Approximate values: calculated results with some random noise added.

Approximate HSE06 complex binding energy for neutral defects (> 0 is attractive) for a nearest-neighbor As_Si–F_C pair in 4H-silicon carbide (P6_3mc): 2.46 eV.
Modelling a nearest-neighbor In_Zn–Na_Zn pair in zincite (zinc oxide) (remark: a level of Na_Zn may be missing) with approximate HSE06, one finds that the complex binding energy for neutral defects (> 0 is attractive) is about 2.94 eV.
The complex binding energy for neutral defects (> 0 is attractive) that approximate HSE06 assigns to a nearest-neighbor Ga_Si–S_C pair in 4H-silicon carbide (P6_3mc) is about 2.95 eV.
Turning to a nearest-neighbor F_O–H_i pair in tetragonal strontium titanate (I4/mcm) (remark: sensitive to the host's soft mode; the perfect host can distort, which the reference lacks), the approximate HSE06 complex binding energy for neutral defects (> 0 is attractive) amounts to about -0.07 eV.
Density functional theory with approximate HSE06 puts the complex binding energy for neutral defects (> 0 is attractive) for a nearest-neighbor Ga_Zn–Ga_Zn pair in InGaZnO4 (IGZO) (P2/m, an ordered alloy) at -0.6 eV.
For a nearest-neighbor I_Te–V_Cd pair in sphalerite-type cadmium telluride, the approximate HSE06 complex binding energy for neutral defects (> 0 is attractive) is about 1.1 eV.
Density functional theory with approximate HSE06 puts the complex binding energy for neutral defects (> 0 is attractive) for a nearest-neighbor Ge_Al–H_i pair in w-aluminum nitride at 3.5 eV.
The complex binding energy for neutral defects (> 0 is attractive) that approximate HSE06 assigns to a nearest-neighbor Hf_In–Mg_Zn pair in InGaZnO4 (IGZO) (P2/m, an ordered alloy) is 0.10 eV.
This section concerns P on Te's site next to a vacancy of Te in zinc-blende CdTe (F-43m), whose complex binding energy for neutral defects (> 0 is attractive) in approximate HSE06 is about 1.4 eV.
Method: approximate HSE06; property: complex binding energy for neutral defects (> 0 is attractive); structure: a nearest-neighbor V_Te–H_i pair in ZnTe (zinc telluride) (F-43m) (remark: v_Te–H_i can rearrange into a lower defect; v_Te can rearrange into a lower defect); value: about 1.84 eV.
Method: approximate HSE06; property: complex binding energy for neutral defects (> 0 is attractive); structure: a nearest-neighbor B_N–Mg_B pair in h-boron nitride (P6_3/mmc); value: 3.53 eV.
The approximate HSE06 data give the complex binding energy for neutral defects (> 0 is attractive) for a nearest-neighbor O_C–H_i pair in 4H-silicon carbide as about 2.1 eV.
Approximate HSE06 predicts the complex binding energy for neutral defects (> 0 is attractive) for a nearest-neighbor N_P–Si_In pair in zinc-blende indium phosphide to be about -0.1 eV.
The approximate HSE06 result for the complex binding energy for neutral defects (> 0 is attractive) of a nearest-neighbor Ga_Si–S_O pair in low quartz (silica) is about 2.3 eV.
